Surrogate-model predictions

ML-r²SCAN+rVV10 gives PdCu$_3$(100) (Pm-3m) on top of Sr$_2$B$_2$O$_5$(001) (P2$_1$/c) (remark: this method failed a lab check: work of separation) a work of separation (WoS) of 0.94 J/m2.